Task: estimate the ML-DFT-r2SCAN result for TaTeO<sub>4</sub> [Pna2<sub>1</sub>].
Answer: intensity of the strongest IR band 1181 km/mol

Q: What does ML-r2SCAN and HSE06 give for CaGeIrO<sub>6</sub> [P312]?
A: The intensity of the strongest IR band is 4048 km/mol.